Calculated results with some random noise added

compound  symmetry  system  method  remark  result
2H-WS2  P63/mmc  vacancy-Ta pair (V_S–Ta_W)  approximate HSE06  -  E_bind for neutral pair from neutral constituents (energy cost of separating the pair) 0.09 eV
ZnO (zinc oxide)  -  H-F pair (H_i–F_O)  approximate HSE06  -  E_bind for neutral pair from neutral constituents (energy cost of separating the pair) -0.12 eV
baddeleyite-type HfO2  -  Sr-C pair (Sr_Hf–C_O)  approximate HSE06  -  E_bind for Fermi energy at the conduction band edge (energy cost of separating the pair) -1.83 eV
monoclinic ZrO2  P21/c  Sr-Al pair (Sr_Zr–Al_Zr)  approximate HSE06  -  E_bind for Fermi energy at the conduction band edge (energy cost of separating the pair) 0.14 eV
diamond cubic Si  Fd-3m  Au on Si's site next to Sn on Si's site  approximate HSE06  -  E_bind for (Au_Si–Sn_Si) (q = -1) from Au_Si (q = -1) + Sn_Si (q = 0) (energy cost of separating the pair) 0.58 eV
CuAu-I ordered InGaAs2  P-4m2  Be on Ga's site next to a vacancy of In, an ordered alloy  approximate HSE06  Be_Ga–v_In can rearrange into a lower defect; v_In can rearrange into a lower defect  E_bind for (Be_Ga–V_In) (q = -2) from Be_Ga (q = -1) + V_In (q = -1) (energy cost of separating the pair) -0.01 eV
InGaZnO4 (indium gallium zinc oxide)  P2/m  vacancy-Zn pair (V_Ga–Zn_Ga), ordered arrangement of the alloy atoms  approximate HSE06  the host may rearrange around Zn_Ga–v_Ga(0); the host may rearrange around v_Ga(0); v_Ga can rearrange into a lower defect  E_bind for (Zn_Ga–V_Ga) (q = 0) from Zn_Ga (q = 0) + V_Ga (q = 0) (energy cost of separating the pair) 1.43 eV
GaP (gallium phosphide)  -  vacancy-S pair (V_Ga–S_P)  approximate HSE06  v_Ga can rearrange into a lower defect  E_bind for (S_P–V_Ga) (q = 0) from S_P (q = +1) + V_Ga (q = -1) (energy cost of separating the pair) 1.43 eV
β-Si3N4  -  Mg-Ge pair (Mg_Si–Ge_Si)  approximate HSE06  Ge_Si–Mg_Si(-4) has rearranged away from the named sites; some electrons of Ge_Si–Mg_Si(-4) may be the host's own; Ge_Si–Mg_Si(-4) may not be converged  E_bind for (Ge_Si–Mg_Si) (q = -4) from Ge_Si (q = -2) + Mg_Si (q = -2) (energy cost of separating the pair) -1.16 eV
GaN (gallium nitride)  -  N-Al pair (N_i–Al_Ga)  approximate HSE06  -  E_bind for (Al_Ga–N_i) (q = +3) from Al_Ga (q = 0) + N_i (q = +3) (energy cost of separating the pair) 0.41 eV
ZrSiO4  I41/amd  Al on Si's site next to Al on Si's site  approximate HSE06  -  E_bind for neutral pair from neutral constituents (energy cost of separating the pair) 0.25 eV
AlN (aluminum nitride)  -  Ge-Ge pair (Ge_Al–Ge_Al)  approximate HSE06  -  E_bind for (Ge_Al–Ge_Al) (q = 0) from Ge_Al (q = -1) + Ge_Al (q = +1) (energy cost of separating the pair) 0.54 eV
HfZrO4 (hafnium zirconium oxide)  Pc  F-Al pair (F_O–Al_Zr), ordered arrangement of the alloy atoms  approximate HSE06  -  E_bind for (Al_Zr–F_O) (q = -2) from Al_Zr (q = -1) + F_O (q = -1) (energy cost of separating the pair) 0.32 eV
α-quartz SiO2  P3221  Sn-N pair (Sn_Si–N_O)  approximate HSE06  the host may rearrange around N_O–Sn_Si(+3); N_O–Sn_Si(+3) may not be converged  E_bind for (N_O–Sn_Si) (q = +3) from N_O (q = +1) + Sn_Si (q = 0) + 2 h⁺ (energy cost of separating the pair) 1.02 eV
zircon-type HfSiO4  -  P-B pair (P_Si–B_Si)  approximate HSE06  -  E_bind for (B_Si–P_Si) (q = +1) from B_Si (q = 0) + P_Si (q = +1) (energy cost of separating the pair) 0 eV
C-type Y2O3  -  Ge-F pair (Ge_Y–F_O)  approximate HSE06  -  E_bind for (F_O–Ge_Y) (q = 0) from F_O (q = +1) + Ge_Y (q = -1) (energy cost of separating the pair) 1 eV